Approximate values from a learned model for known or invented materials (not simulated directly).

Compound & Symmetry & System & Theory & Remark & Result \\
\hline
Ti3V5Rh8Cu3Al8 & Pmm2 & - & ML-r²SCAN & - & G 89 GPa \\
C₇H₁₂O₄ & C2 & - & ML-HSE06 & - & predicted electronic band gap 6.6 eV \\
lithium praseodymium bismuth sulfide LiPrBi₄S₈ & P2₁/c & - & ML-r2SCAN+U & - & effective hole mass 1.0 m₀ \\
GeMn₃Si₂Ti₃ & P-62m & - & ML-r²SCAN & - & plasma frequency 2.3 eV \\
sodium cobalt tantalum oxide NaCoTaO₄ & P1 & - & ML-r2SCAN+U & - & conduction-band effective mass 3 m₀ \\
scandium tin telluride ScSnTe & P4/nmm & - & ML-r2SCAN+rVV10 & - & average linear thermal expansion coefficient at 300 K 15 ×10⁻⁶ K⁻¹ \\
zirconium niobium silicide Zr₄NbSi₄ & Amm2 & - & ML-r²SCAN & - & G 101 GPa \\
ReTc/a-HfO₂ stack, with 4.5 O/nm² at the interface & - & - & ML-r²SCAN & a learned potential made the glass; this method failed a lab check & effective gate work function φm,eff 4.6 eV \\
intermetallic TiPtAg & Pnma & (210)-oriented surface & ML-r²SCAN & - & specific surface energy 1.5 J/m2 \\
amorphous Hf50Ga28Ba22 oxide & - & - & ML-r2SCAN with HSE06's shift & a learned potential made the glass; this method failed a lab check & predicted optical gap E_opt from Tauc extrapolation 5.2 eV \\
C₂H₆Br₃InSe & Pnma & - & ML-r2SCAN+rVV10 & - & effective hole mass 4 m₀ \\
C₁₆H₂₂Ag₂ & P-1 & - & ML-HSE06 & - & predicted electronic band gap 4.3 eV \\